Properties predicted by machine learning for materials that may not exist

* AuPd₂Pt (R-3m), neutral vacancy on the Pd sublattice (V_Pd), Pd-rich conditions: ML-DFT (r2SCAN) change of net moment -0.1 μB
* As₂LuSc (I4₁/amd), neutral vacancy on the Lu sublattice (V_Lu), Lu-rich conditions: ML-DFT (r2SCAN) change of net moment 0.0 μB
* NiSnN2 (I-42d), neutral Ni vacancy, Ni-rich: ML-DFT (r2SCAN) change of net moment 1.4 μB
* orthorhombic antiperovskite Ca₃GeO (Pnma), neutral vacancy on the O sublattice (V_O), O-rich conditions: ML-r2SCAN+rVV10 change of net moment 0.0 μB
* Sc5Al2Ca2 (Cmce), neutral Al vacancy, Al-rich: ML-DFT (r2SCAN) change of net moment 0.3 μB
* Al₃Ca₃RuSn₂ (P-62m), neutral vacancy on the Al sublattice (V_Al), Al-rich conditions: ML-DFT (r2SCAN) change of net moment 0.0 μB
* AlAu₂La₂ (C2/c), neutral vacancy on the La sublattice (V_La), La-rich conditions: ML-DFT (r2SCAN) change of net moment 0.0 μB
* Ag₂BeS₄Sn (I-42m), neutral vacancy on the Sn sublattice (V_Sn), Sn-rich conditions: ML-DFT (r2SCAN) change of net moment 0.0 μB
* CaO₃Pb (P6₃/mmc), neutral vacancy on the Ca sublattice (V_Ca), Ca-rich conditions: ML-DFT (r2SCAN) change of net moment 0.1 μB
* ScAl2 (I4/mmm), neutral Al vacancy, Al-rich: ML-DFT (r2SCAN) change of net moment 0.0 μB
* Mg₂Si₂Y (I4/mmm), neutral vacancy on the Si sublattice (V_Si), Si-rich conditions: ML-DFT (r2SCAN) change of net moment 0.0 μB
* AuBa₆Zn₃ (P2₁/m), neutral vacancy on the Au sublattice (V_Au), Au-rich conditions: ML-DFT (r2SCAN) change of net moment 0.0 μB
* CaGePt (P2₁3), neutral vacancy on the Ca sublattice (V_Ca), Ca-rich conditions: ML-DFT (r2SCAN) change of net moment 0.0 μB
* AgAl₂CuS₄ (I-42m), neutral vacancy on the S sublattice (V_S), S-rich conditions: ML-DFT (r2SCAN) change of net moment 0.0 μB
* IrO₃ (P4₂/mnm), neutral vacancy on the O sublattice (V_O), O-rich conditions: ML-DFT (r2SCAN) change of net moment 0.0 μB
* B₂O₃ (Ia-3), neutral vacancy on the O sublattice (V_O), O-rich conditions: ML-DFT (r2SCAN) change of net moment 0.0 μB